Learned estimates of DFT results for real and hypothetical materials.

When Y0.57Ti0.43 glass is calculated with ML-DFT (r2SCAN) (remark: a learned potential made the glass), the density is 4.44 g/cm3.